Machine-learning estimates, not calculations

compound; method; work of separation (WoS) [J m-2]
Cu (110) on top of Ni3S2 (21-31); ML-estimated r2SCAN+rVV10; 1.68